Surrogate-model predictions

We ran surrogate r2SCAN+rVV10 on Fdd2 Y3Ge5(001) on Pnma LaLuO3(100) (remark: this method failed a lab check: work of separation) and found that its work of separation is 1.09 J/m².
We ran surrogate r2SCAN+rVV10 on orthorhombic GaO2H(100) with a tetragonal MgH2(100) overlayer and found that its work of separation is 1.6 J/m².